Surrogate-model predictions for possibly hypothetical materials (not simulated directly):

cubic Ca3In10Ag9Au12(110) slab (space group Pm-3m, no. 221) by an ML model of the study of adsorption in HSE06+D4 (starting from r²SCAN's structures) -> HSE06+D4 adsorption energy of chlorine -1.8 eV
orthorhombic Sr3Ge4(103) slab (space group Immm, no. 71) by ML-RPBE -> DFT (RPBE) adsorption energy for N* 0.2 eV